Estimates for ideal, clean interfaces

## Ag(111) on a fluorite-structured NiSi2(110) substrate
ML-r2SCAN+rVV10 results
remark: this method has passed no lab check, and failed one on pairs that react
work of separation: 2.1 J/m²

## WP2(010) [Cmc21]/La(0001) [P63/mmc] stack
ML-r2SCAN+rVV10 results
work of separation: 3 J/m²